# Learned estimates of DFT results for possibly hypothetical materials (not first-principles results)

When HfIr3(110)/1T'-MoTe2(001) is calculated with ML-r2SCAN+rVV10 (remark: this method failed a lab check), the ideal work of separation is 2.03 J m⁻².
When TiW(111) [bcc (111)]/Ga7Te10(01-12) is calculated with ML-r2SCAN+rVV10 (remark: this method failed a lab check), the ideal work of separation is 2.98 J m⁻².
We ran ML-r2SCAN+rVV10 on Ca2Sn(001)/monoclinic ZrO2(11-1) (remark: this method failed a lab check) and found that its ideal work of separation is 1.03 J m⁻².
When Ca2SiO4(010)/SrBi2Ta2O9(100) is calculated with ML-r2SCAN+rVV10 (remark: this method failed a lab check), the ideal work of separation is 1.51 J m⁻².